Compound & Symmetry & Theory & Remark & Result \\
\hline
monoclinic MgNa$_{2}$AsS$_{3}$ & P2$_{1}$/c & ML-DFT (r2SCAN) & - & conduction-band effective mass 1.08 m_e \\
N-doped Cu at 450 K & - & ML-DFT (r2SCAN) & - & segregation free energy at grain boundaries (ΔF$_{seg}$) -0.66 eV \\
tetragonal Al$_{5}$CoPa (1 0 1) & P4/mmm & ML-DFT (r2SCAN) & - & γ$_{surf}$ 1.86 J/m² \\
rhombohedral NbBiRa$_{2}$O$_{6}$ & R$\bar{3}$ & ML-DFT (r2SCAN) & - & effective hole mass 0.45 m_e \\
V2WRu & Fm-3m & ML-DFT (r2SCAN) & - & Drude plasma frequency 3.87 eV \\
non-crystalline hafnium lanthanum oxide (La/(Hf+La) = 0.43) & - & ML-DFT (r2SCAN) & a learned potential made the glass & static relative permittivity 21.9 \\
V6Rh7Bi7 & R3 & ML-DFT (r2SCAN) & - & E$_{form}$ -0.20 eV per atom \\
Pm$\bar{3}$m ScSi$_{3}$ (100) contact on F$\bar{4}$3m GaAs (110), lattice match 2 & - & ML-r2SCAN+rVV10 with HSE06 band edges & this method failed a lab check & n-type barrier height 0.67 eV \\
monoclinic RuSn$_{7}$S$_{4}$O$_{16}$F$_{8}$ & P2$_{1}$/c & ML-DFT (r2SCAN) & without LO-TO splitting & highest phonon wavenumber at q = 0 (without LO–TO splitting) 1202 cm-1 \\
rhombohedral Hf$_{7}$Ba$_{2}$O$_{16}$ & R$\bar{3}$ & ML-DFT (r2SCAN) & without LO-TO splitting & highest phonon wavenumber at q = 0 (without LO–TO splitting) 777 cm-1 \\
amorphous P65N17H10O8 at 2.188 g/cm³ & - & ML-r2SCAN+rVV10 & a learned potential made the glass & elastic modulus 70 GPa \\
amorphous Ta74Si26 oxide & - & ML-DFT (r2SCAN) & a learned potential made the glass & formation energy per atom (ΔE$_{f}$) -2.90 eV per atom \\